Surrogate-model predictions

Within ML-estimated r²SCAN+rVV10, Re (0001) deposited on Y-ended YB2 (11−21) (remark: this method has passed no lab check, and failed one on pairs that react) is found to have an ideal work of separation (W_sep) of 2.57 J m⁻².
Within ML-estimated r²SCAN+rVV10, a film of cubic KBr (100) on TiO2 (100) (P42/mnm) is found to have a separation work of 0.35 J m⁻².
a film of tetragonal FePt (100) on α-Al (100) was studied in ML-estimated r²SCAN+rVV10, where its separation work equals 4.3 J m⁻².
Ta (110) deposited on AlN (10−10) was studied in ML-estimated r²SCAN+rVV10 (remark: this method failed its lab check), where its ideal work of separation (W_sep) equals 3.19 J m⁻².
Within ML-estimated r²SCAN+rVV10, a film of tetragonal Pb2ZrTiO6 (110) [perovskite (100)] on orthorhombic Sr3Sn2O7 (100) is found to have a separation work of 2.81 J m⁻².
a film of cubic SrMg (100) on hexagonal NbN (10-12) was studied in ML-estimated r²SCAN+rVV10, where its separation work equals 3.04 J m⁻².
Fm-3m YSe(100) on P21/c Co2Al9(001) was studied in ML-estimated r²SCAN+rVV10, where its separation work equals 1.76 J m⁻².
a film of tetragonal Sn (110) on fcc Cu (111) was studied in ML-estimated r²SCAN+rVV10, where its separation work equals 2.07 J m⁻².
Within ML-estimated r²SCAN+rVV10, a film of hexagonal Hf (10-10) on tetragonal Ni3P (110) is found to have a separation work of 4 J m⁻².
Within ML-estimated r²SCAN+rVV10, Ce (001) deposited on SrMoO3 (110) (remark: this method has passed no lab check, and failed one on pairs that react) is found to have an ideal work of separation (W_sep) of 2.89 J m⁻².
a film of α-Ti3AlC2 (0001) on enargite-type Cu3PSe4 (110) was studied in ML-estimated r²SCAN+rVV10 (remark: this method failed a lab check: work of separation), where its separation work equals 3.36 J m⁻².
a film of NaCl-type HoAs (100) on cubic CdS (110) was studied in ML-estimated r²SCAN+rVV10 (remark: this method failed a lab check: work of separation), where its separation work equals 0.97 J m⁻².
Within ML-estimated r²SCAN+rVV10, a film of rhombohedral ZnGeO3 (0001) on cubic BeS (110) is found to have a separation work of 0.48 J m⁻².
Pt (001) deposited on W-ended WC (0001) was studied in ML-estimated r²SCAN+rVV10 (remark: this method has passed no lab check, and failed one on pairs that react), where its ideal work of separation (W_sep) equals 6.02 J m⁻².
Within ML-estimated r²SCAN+rVV10, I4/m Ti5Se4(110) on P6/mmm TiB2(10-11) is found to have a separation work of 1.5 J m⁻².
Within ML-estimated r²SCAN+rVV10, Ca(001) on TaN-ended TaN(10−11) (tungsten carbide structure) (remark: this method has passed no lab check, and failed one on pairs that react) is found to have an ideal work of separation (W_sep) of 2.64 J m⁻².
Within ML-estimated r²SCAN+rVV10, a film of fcc Cu (110) on C40 NbGe2 (10-10) is found to have a separation work of 2.77 J m⁻².
Within ML-estimated r²SCAN+rVV10, CuAu(101) on MgTiO3(10−14) (ilmenite structure) (remark: this method failed a lab check: a work of adhesion's change between two substrates) is found to have an ideal work of separation (W_sep) of 0.78 J m⁻².
a film of orthorhombic YGe (001) on WC-type ZrTe (10-10) was studied in ML-estimated r²SCAN+rVV10, where its separation work equals 0.95 J m⁻².
Within ML-estimated r²SCAN+rVV10, a film of cubic Laves phase PrPt2 (110) on zircon-type HfSiO4 (101) (remark: this method failed a lab check: work of separation) is found to have a separation work of 2.12 J m⁻².
Within ML-estimated r²SCAN+rVV10, I4/mmm HfH2(112) on P21/m Ta2Se3(10-1) is found to have a separation work of 1.3 J m⁻².
a film of hexagonal BeO (10-10) on rhombohedral RbHoS2 (11-20) was studied in ML-estimated r²SCAN+rVV10, where its separation work equals 0.62 J m⁻².
Within ML-estimated r²SCAN+rVV10, Fm-3m NiSi2(110) on F-43m AlSb(110) (remark: this method failed a lab check: work of separation) is found to have a separation work of 1.08 J m⁻².
a film of CsCl-type ThTe (110) on tetragonal YSi2 (103) was studied in ML-estimated r²SCAN+rVV10, where its separation work equals 1.46 J m⁻².